Approximate values from a learned model for real and hypothetical materials.

W3S4 (space group R-3m); ML-r2SCAN+U+rVV10; E<sub>form</sub>: -0.48 eV atom⁻¹
Pb(111) on BeAl2O4(100) (olivine structure); ML-r2SCAN+rVV10 with HSE06 band edges; electron Schottky barrier: 4.86 eV
Cd<sub>3</sub>Se<sub>2</sub>S (space group Cc), Tb atom occupying a Cd lattice site; ML-r2SCAN+rVV10 with HSE06 band edges (remark: further charges may be stable; 4f levels left out); (+/0) level relative to the valence band maximum: 1.67 eV
MgS/In0.75Al0.25P on In0.8125Ga0.1875P(001); ML-HSE06 + spin-orbit coupling (remark: this method failed a lab check); E<sub>v</sub>(MgS) - E<sub>v</sub>(In<sub>0.75</sub>Al<sub>0.25</sub>P): -1.83 eV
Rb<sub>2</sub>LiAs (space group Cmcm); ML-r2SCAN+rVV10; electron band mass: 0.218 m₀
HfGePb<sub>4</sub>Br<sub>4</sub>O<sub>6</sub> (space group Amm2); ML-r2SCAN meta-GGA (remark: without LO-TO splitting); maximum zone-center phonon frequency (no LO-TO splitting): 752 cm-1
NiTh<sub>2</sub>N<sub>3</sub> (space group Immm); ML-r2SCAN meta-GGA; bulk resistivity at room temperature: 33.7 uOhm cm
Mg<sub>3</sub>CuFe<sub>2</sub>O<sub>8</sub>(001) surface (space group Pmmm); ML-r2SCAN meta-GGA; work function: 5.94 eV
Nb(100) on a GdAlO<sub>3</sub>(110) substrate; ML-r2SCAN+rVV10 with HSE06 band edges (remark: this method failed a lab check; 4f levels left out); electron Schottky barrier: 2.44 eV
ScPtCuGa<sub>2</sub> (space group P4/nmm); ML-r2SCAN meta-GGA; E<sub>form</sub>: -0.67 eV atom⁻¹
Ca<sub>3</sub>Ni (space group Pnma), neutral Ni vacancy defect, in the nickel-rich limit; ML-r2SCAN meta-GGA; defect formation enthalpy ΔH<sub>f</sub>: 0.25 eV
bcc cobalt, isolated Mn solute atom; ML-r2SCAN meta-GGA; ΔH<sub>sol</sub> (elemental solute reference): -0.02 eV